Output of a DFT surrogate for known or invented materials (not first-principles results):

compound & symmetry & case & theory & remark & result \\
\hline
(010) Cu2CdGeSe2S2 surface & Fmm2, orthorhombic & from the bulk band edges & ML-DFT-HSE06 & - & ionization energy 6.06 eV \\
Ba3Rh(OH)3 & P63/m, hexagonal & - & ML-DFT-r2SCAN & - & mean lattice thermal conductivity with one isotope of each element at 300 K by the Boltzmann equation in r2SCAN 2.37 W/(m K) \\
Pm-3m Ti3AlN(111) on I-42m Cu2ZnGeSe4(101) & - & - & ML-r²SCAN+rVV10 & this method failed a lab check & work of separation 2.85 J/m² \\
amorphous SiO2/HfO2 stack with an oxide layer whose cations are 75% samarium and 25% bismuth & - & - & ML-DFT-r2SCAN & a learned potential made the glass; this method failed a lab check; the HfO2 is largely crystalline & threshold shift -0.601 V \\
Zr3C2Sn3 & P63/mcm & - & ML-DFT-r2SCAN & - & bulk modulus 109 GPa \\
TiVCu4In2 & P4/mmm, tetragonal & - & ML-DFT-r2SCAN & - & energy of formation -0.06 eV/atom \\
hexagonal cobalt(0001) on a titanium disilicide (001) [Fddd] substrate & - & - & ML-r²SCAN+rVV10 & this method failed a lab check & work of separation 4.34 J/m² \\
Ba3Al4Mn2 & C2/m, monoclinic & - & ML-DFT-r2SCAN & - & predicted band gap 0.00 eV \\
Co–Al–B glass (71 at.% Co, 3 at.% Al and 26 at.% B) & - & - & ML-DFT-r2SCAN & a learned potential made the glass; the modulus is about 15% above a fully relaxed glass's & Young's modulus 193 GPa \\
YPd3 on SiGe(001) & - & - & ML-DFT-r2SCAN & - & interface energy -0.01 J/m² \\
Pt2WO4 & Fd-3m, cubic & - & ML-DFT-HSE06 & - & predicted band gap 0.00 eV \\
bilayer TaPtTe5 & - & - & ML-r²SCAN+rVV10 & this method failed a lab check & work of separation 0.348 J/m² \\
SiTiLaON glass (18.3 at.% Si, 11 at.% Ti, 7.3 at.% La, 50.7 at.% O and 12.7 at.% N) & - & - & ML-DFT-r2SCAN & a learned potential made the glass & formation energy -2.74 eV/atom \\
MnTaS2 & Cmcm & (114) surface & ML-r²SCAN+rVV10 & - & surface energy 0.92 J/m2 \\
SiZrON glass (20.6 at.% Si, 17.5 at.% Zr, 33.4 at.% O and 28.5 at.% N) & - & - & ML-r²SCAN with HSE06's shift & a learned potential made the glass; this method failed a lab check & predicted Tauc gap 3.62 eV \\
KTaxNb1−xO3 (x = 0.75)/SrxPb1−xHfO3 (x = 0.5) heterojunction on SrZr0.25Ti0.75O3(001) & - & - & an ML model of a dielectric-dependent hybrid+SOC & this method failed a lab check & electron barrier from the first layer into the second 1.47 eV \\
rubidium bismuth molybdate (RbBiMo2O8) & P-3m1, trigonal & (10-12) surface plane & ML-DFT-r2SCAN & - & ionization energy 7.26 eV \\
NaLi3AgF5 & R-3m & - & ML-r²SCAN, quasi-harmonic to first order & - & mean linear thermal expansion at 300 K by r2SCAN 33.8 10⁻⁶/K \\
TiWRe & Cmcm, orthorhombic & - & ML-r²SCAN+rVV10 & - & predicted band gap 0.00 eV \\
CdBeSe2 & Pna21, orthorhombic & - & ML-DFT-r2SCAN & - & electronic permittivity 6.06 \\
Y3In3SbAsO6 & C2/m, monoclinic & O antisite on the Sb site (OSb) & ML-DD-RSH-CAM & further charges may be stable & transition level above valence band (+1/0) 0.45 eV \\
vanadium diboride (10-11) on a titanium trialuminide (001) substrate & - & - & ML-r²SCAN+rVV10 & this method failed a lab check & work of separation 3.69 J/m² \\
Ba12Si6Ge3Mo2O36 & P-1, triclinic & - & ML-DFT-r2SCAN & - & energy of formation -2.97 eV/atom \\
Cu6SiGeWSe10 & Amm2, orthorhombic & - & ML-DFT-r2SCAN & - & mean electron mass 0.57 m_e \\